Neither calculated nor measured, every value below is a machine-learned model's estimate of what the named method would find. Some random noise has been added.

Method: ML-predicted HSE06; property: neutral-state binding energy; structure: SiGe, ordered as zinc blende (the real alloy is random) containing a single Bi atom replacing Ge and one O atom in an interstitial position as nearest neighbours; value: 0.4 eV.
In ML-predicted HSE06, the capture energy (drop in energy on adding one neutral interstitial to the neutral cluster) associated with Cl at an interstitial site held at a vacancy decorated with two B on adjacent substitutional sites in germanium is about 3.7 eV.
Using ML-predicted HSE06, we find that the complex binding energy (sum of the two neutral formation energies minus that of the neutral pair) for germanium with Zr at an interstitial site sitting right next to a substitutional Sn atom is 0.5 eV.
For the defect in germanium made by adding an extra Ta atom between lattice sites to a vacancy with one Mg on neighbouring lattice sites, the attachment energy (one extra neutral interstitial joining a neutral cluster, positive if bound) expected from ML-predicted HSE06 is about 2.4 eV.
The value we adopt for the ML-predicted HSE06 pair binding energy of germanium containing a substitutional Al atom and the S_i defect as nearest neighbours (remark: all defects neutral) is 0.7 eV.
If ML-predicted HSE06 is used for a single Co interstitial and the Sr_Ge substitutional defect in adjacent positions in the SiGe (F-43m) lattice, the resulting neutral binding energy (referenced to the two isolated neutral defects, positive if pairing is favoured) is about 2.42 eV.
For the neutral-state binding energy of Si (Fd-3m) with the O_Si substitutional defect sitting right next to substitutional Mg, ML-predicted HSE06 yields 3.3 eV.
Here the neutral-pair binding energy for a pair of adjacent defects in germanium comprising the O interstitial and Ni occupying one Ge site is given by ML-predicted HSE06 as 0.4 eV.
Based on ML-predicted HSE06, the binding energy (separated minus paired, all defects neutral) for SiGe, ordered as zinc blende (the real alloy is random) containing interstitial Pt and the As_Ge substitutional defect as nearest neighbours is estimated at 0.5 eV.
Going by ML-predicted HSE06, the total neutral-cluster binding energy for a vacancy decorated with one N and one Ga on adjacent substitutional sites in silicon should be 3.7 eV.
Estimated defect-pair binding energy (all species neutral, positive for attraction) for a complex of substitutional Ba on the Si site and the S-on-Ge substitution at nearest-neighbour separation in SiGe, ordered as zinc blende (the real alloy is random) (ML-predicted HSE06): 3.03 eV.
The incremental interstitial binding energy for a single W interstitial bound to the vacancy-dopant cluster SiV in germanium (remark: all defects neutral), according to ML-predicted HSE06, is about 3.8 eV.
Result for the nearest-neighbour pair of an extra Na atom between lattice sites and a single Bi atom replacing Ge in SiGe (F-43m), ML-predicted HSE06 level, binding energy (energy released when two neutral defects form a neutral pair): 0.45 eV.
For the neutral-state binding energy of the Ta-on-Ge substitution and As on the Ge sublattice in adjacent positions in the germanium lattice, ML-predicted HSE06 yields 1.0 eV.
Q: What is the ML-predicted HSE06 vacancy-dopant cluster binding energy (amount by which the neutral cluster lies below all its isolated neutral parts) for a cluster of two P and two Bi substituted next to a vacancy in Ge (Fd-3m)? A: 5.95 eV.
If ML-predicted HSE06 is used for the Ru interstitial and interstitial Cr on neighbouring sites in Si, the resulting binding energy (energy released when two neutral defects form a neutral pair) is 1.22 eV.
